Machine-learning estimates, not calculations

rock-salt MgO, Ga atom occupying a Mg site next to La in place of one Mg atom by ML-predicted HSE06 => binding energy (positive if they attract) (Ga_Mg(-1) + La_Mg(+1) → Ga_Mg–La_Mg(0)) 0.73 eV
cubic BN, P substituting for B next to the Mg-on-B substitution by estimated HSE06 => binding energy in the neutral charge state 4.72 eV
C (space group Fd-3m), Bi-on-C substitution paired with an empty C lattice site at nearest-neighbour distance by surrogate HSE06 => binding energy of the -2 complex 10.11 eV
2H-WS2 (space group P63/mmc), Lu on the W sublattice with Se at a site normally held by S as its nearest neighbour by surrogate HSE06 => binding energy for E_F pinned at mid-gap -0.13 eV
Hf0.5Zr0.5O2 in hafnia's polar orthorhombic form, with Hf and Zr in alternate (001) planes, Al on Hf's site next to Ta on Zr's site by ML-predicted HSE06 => fixed-charge binding energy for Al_Hf(+1) + Ta_Zr(+1) → Al_Hf–Ta_Zr(+2) 0.08 eV
crystalline InGaZnO4, with Ga and Zn ordered in rows, Ba on Zn's site next to W on In's site by estimated HSE06 => neutral complex dissociation energy 0.11 eV
wurtzite BeO, Ti at a Be site next to an extra, interstitial Co atom by ML-estimated HSE06 => defect-pair binding energy for Ti_Be(0) + Co_i(0) → Ti_Be–Co_i(0) 1.44 eV
α-quartz SiO2, F_O-K_Si complex by ML-HSE06 => binding energy (positive if they attract) (F_O(+1) + K_Si(0) → F_O–K_Si(+1)) 2.85 eV
α-GaN, lutetium substituting for gallium beside beryllium replacing a gallium atom by surrogate HSE06 => association energy for Be_Ga(-1) + Lu_Ga(0) → Be_Ga–Lu_Ga(-1) 0.17 eV
3C-SiC (space group F-43m), O at an interstitial site immediately neighbouring Ga occupying one Si site by ML-HSE06 => binding energy of the 0 complex 0.69 eV
β-Si3N4, substitutional Y on the Si sublattice beside a Hf_Si substitution by surrogate HSE06 => binding energy (positive if they attract) (Hf_Si(-1) + Y_Si(-1) → Hf_Si–Y_Si(-2)) -0.24 eV
zinc-blende ZnS, one Co atom in an interstitial position as a nearest neighbour of Sn at a site normally held by Zn by ML-HSE06 => binding energy evaluated at mid-gap -0.08 eV
anatase TiO2, iron atom occupying a titanium site paired with manganese substituting for titanium by surrogate HSE06 => stabilization energy of the pair in Fe_Ti(-2) + Mn_Ti(-1) → Fe_Ti–Mn_Ti(-3) -0.14 eV
β-Ga2O3, nearest-neighbor pair of a Cu_Ga substitution and substitutional Be on the Ga sublattice by ML-estimated HSE06 => binding energy of the 0 complex 0.55 eV
monoclinic ZrO2 (space group P21/c), Ta on Zr's site next to W on Zr's site by ML-estimated HSE06 => binding energy (positive if they attract) (Ta_Zr(0) + W_Zr(0) → Ta_Zr–W_Zr(0)) 0.14 eV
romarchite (SnO), first-neighbour pair formed by one C atom in an interstitial position and a single Hf atom replacing Sn by ML-predicted HSE06 => binding energy of the pair in charge state 0 0.4 eV
monoclinic HfO2, vacancy left by a missing Hf atom with the Fe-on-Hf substitution as its nearest neighbour by ML-estimated HSE06 => E_B (neutral) 0.49 eV
germanium, nearest-neighbor pair of a Ni interstitial and interstitial Co by ML-HSE06 => binding energy evaluated at mid-gap 0.11 eV
cubic Y2O3, complex of F on the O sublattice and substitutional Ga on the Y site at nearest-neighbour separation by ML-predicted HSE06 => pair binding energy at total charge -2 0.65 eV
alpha-Al2O3 (space group R-3c), O_i interstitial beside Ta substituting for Al by ML-HSE06 => fixed-charge binding energy (q = -1) 2.15 eV
Si-I, 1NN complex of an extra Na atom between lattice sites with Cu at an interstitial site by ML-predicted HSE06 => binding energy (positive if they attract) (Cu_i(+1) + Na_i(+1) → Cu_i–Na_i(+2)) -0.23 eV
zinc-blende GaP, single Zn atom replacing Ga as a nearest neighbour of one Na atom in an interstitial position by estimated HSE06 => pair binding energy at total charge 0 0.5 eV
zinc-blende AlAs (space group F-43m), Sn-on-Al substitution as a nearest neighbour of Mn occupying one Al site by ML-HSE06 => neutral complex dissociation energy 1.58 eV
ZrSiO4 (space group I41/amd), Mg at a site normally held by Zr immediately neighbouring substitutional Ge on the Zr site by ML-predicted HSE06 => neutral complex dissociation energy 0.41 eV
fluorite CaF2, complex of substitutional Ni on the Ca sublattice and a Li_i interstitial by estimated HSE06 => complex binding energy with E_F at the conduction band's bottom 0.95 eV
Si2N2O (space group Cmc21), nearest-neighbor pair of an iron atom at an interstitial site and indium in place of one silicon atom by ML-HSE06 => charge-neutral pair binding energy 3.71 eV
cubic In2O3, one Se atom in place of a host O atom with a single Ge atom replacing In as its nearest neighbour by ML-estimated HSE06 => binding energy of the pair in charge state +1 0.41 eV
wurtzite ZnO (space group P63mc), complex of calcium substituting for zinc and interstitial manganese by ML-predicted HSE06 => energy released by the reaction Ca_Zn(0) + Mn_i(+3) → Ca_Zn–Mn_i(+3) 0.15 eV
wurtzite AlN, Li on the Al sublattice adjacent to substitutional Ag on the Al site by ML-estimated HSE06 => fixed-charge binding energy for Ag_Al(0) + Li_Al(-1) → Ag_Al–Li_Al(-1) 0.61 eV
rutile SnO2, Si on the Sn site paired with a Na atom at an interstitial site by ML-HSE06 => complex binding energy for total charge +2 0.02 eV
2H-MoS2 (space group P63/mmc), P at a site normally held by S immediately neighbouring one As atom in place of a host S atom by ML-estimated HSE06 => neutral binding energy 0.43 eV
zinc-blende CdTe, Zn_Cd-C_i pair by estimated HSE06 => Fermi-level-dependent binding energy at mid-gap 0.27 eV